# Surrogate-model predictions for materials that may not exist

Formula & Space group & Theory & Result \\
\hline
Lu4Cu6Si4Sn6O29 & R3m & ML-HSE06 & refractive index anisotropy (Δn) 0.017 \\
Y5Co2Ag & I4/mcm & ML-r2SCAN & phonon cutoff frequency 198 cm^-1 \\
Mg2AlAg2Rh2 & R-3m & ML-r2SCAN & hyperbolic spectral bandwidth Δ(ħω) 0.000 eV \\
Ag2WTe4O12 & C2/c & ML-r2SCAN & shear wave velocity 1.67 km/s \\